Crystal & Space group & Functional & Result \\
\hline
MnGe & Pnma & ML-r2SCAN & Im ε$_{inter}$ at ħω = 1.25 eV 25 \\
hexagonal Pd$_{2}$Si(0001)/tetragonal Mn$_{2}$Au(001) interface, lattice match 4 & - & ML-r2SCAN+rVV10 & junction contact potential 0.6 eV \\